crystal & space group & theory & shear modulus [GPa] \\
\hline
Mn4Co7Ge4Rh & Fm-3m & ML-DFT-r2SCAN & 100 \\